Output of a DFT surrogate for possibly hypothetical materials (not first-principles results)

| Compound | Space group | System | Functional | Remark | Result |
|---|---|---|---|---|---|
| K0.5Ag0.5NbO3/LaScO3 heterojunction, coherently strained to (001)-oriented SrTiO3 | - | - | an ML model of a dielectric-dependent hybrid with spin–orbit coupling | this method failed a lab check | electron barrier from the first layer into the second 3.23 eV |
| W45VTa2 | No. 8 | - | ML-DFT (r2SCAN) | - | predicted band gap 0.00 eV |
| Co3WV2 | No. 166 | - | ML-DFT (r2SCAN) | - | shear modulus 101 GPa |
| CoSi15C8N32 | No. 1 | - | ML-DFT (r2SCAN) | - | predicted band gap 0.82 eV |
| Co4Ga8Sc3Sm2 | No. 115 | - | ML-DFT (r2SCAN) | - | plasma frequency 2.07 eV |
| LuH20C15N11Cl2O9 | No. 2 | - | ML-r2SCAN+rVV10 | - | mean electron mass 10.5 electron masses |
| Al0.3125Ga0.6875P/GaAs0.125P0.875 on In0.0625Al0.9375P(001) | - | - | ML-HSE06 with spin–orbit coupling | this method failed a lab check | electron barrier from the first layer into the second 0.19 eV |
| amorphous 50Y2O3·50Ta2O5 | - | - | ML-r2SCAN with HSE06's shift | a learned potential made the glass; this method failed a lab check | predicted Tauc gap 4.97 eV |
| Y12GeAs4PtSe6 | No. 186 | - | ML-r2SCAN+rVV10 | - | plasma frequency 2.25 eV |
| α-chromium | - | isolated Se impurity | ML-DFT (r2SCAN) | - | heat of solution from its element 1.61 eV |
| amorphous Si41Sr41Y18 oxide | - | - | an ML model of a learned potential | - | density 3.87 g/cm³ |
| R-3c GaF3(10-14)/Pm-3m LaAlO3(110) stack | - | - | ML-r2SCAN+rVV10 | this method failed a lab check | work of separation 2.35 J/m² |
| RbLiTe | P4/nmm | Te vacancy, in the growth that favours it most | ML-r2SCAN+rVV10 with HSE06 band edges | further charges may be stable | formation energy with Fermi level in mid gap 0.27 eV |
| P42/mmc PtS(101)/P212121 Ag2SiO3(010) | - | - | ML-r2SCAN+rVV10 with HSE06 band edges | - | valence offset (film less substrate) 0.76 eV |
| Ca3SnMo | P4/mbm | (110) surface | ML-DFT (r2SCAN) | - | surface energy 0.68 J/m² |
| Al2GeSe | No. 122 | Ge(i) center | ML-hybrid DFT (HSE06) | further charges may be stable | transition level above valence band (+1/0) 1.03 eV |
| CuAu(101) coating on polar orthorhombic hafnia-type HfO2(210) | - | - | ML-r2SCAN+rVV10 with HSE06 band edges | - | electron barrier 2.97 eV |
| Pd3Os3CdZnRb6S14 | No. 70 | - | ML-r2SCAN+rVV10 | - | hole mass 3.6 m_e |
| NiCo3Y2As4 | No. 115 | (001) face | ML-RPBE | - | adsorption energy of OH by RPBE -1.43 eV |
| PdGeS3 | No. 12 | Se(S) center | ML-hybrid DFT (HSE06) | further charges may be stable | transition level above valence band (+1/0) 0.08 eV |
| Ir3Fe2 | No. 166 | (01-15) face | ML-DFT (r2SCAN) | - | work function 5.17 eV |
| Fm-3m Cs2PbCl6(110)/P4/nbm BaAl2Te4(100) | - | - | ML-r2SCAN+rVV10 with HSE06 band edges | - | valence offset (film less substrate) -2.25 eV |
| Nb2SbAs3O15 | P1 | - | ML-TASK | - | predicted band gap 3.71 eV |
| amorphous Ti0.8Ge0.2O1.71N0.19/GaN heterojunction | - | - | ML-r2SCAN with hybrid band edges | a learned potential made the glass; this method failed a lab check | electron barrier 0.72 eV |
| Ag13Zn6La3Sr2 | No. 141 | (001) face | ML-RPBE | - | adsorption energy of H by RPBE -0.23 eV |
| IrRh2Ni4Co | No. 10 | - | ML-DFT (r2SCAN) | - | bulk modulus 236 GPa |
| PdTa3Na5F22 | No. 1 | - | ML-hybrid DFT (HSE06) | - | predicted band gap 4.22 eV |
| TlSnSe3 | P3121 | - | ML-r2SCAN+rVV10 | - | mean electron mass 0.43 electron masses |
| Al0.375Ga0.625As0.25Sb0.75/In0.9375Ga0.0625As0.3125P0.6875 heterojunction, coherently strained to (001)-oriented GaAs0.3125Sb0.6875 | - | - | ML-HSE06 with spin–orbit coupling | this method failed a lab check | hole barrier from the first layer into the second 0.64 eV |
| a-Ge45Si11Se44 | - | - | ML-hybrid DFT (HSE06) | a learned potential made the glass | predicted gap without tail states 1.76 eV |
| C10H14Cl4HgN4 | No. 15 | Cl_N–N_Cl double antisite, charge: 0 | ML-r2SCAN+rVV10 | - | energy to exchange two nearby atoms 3.79 eV |
| Na(110) coating on Ta-ended Ta2AlC(0001) | - | - | ML-r2SCAN+rVV10 | this method failed a lab check | work of separation 1.55 J/m² |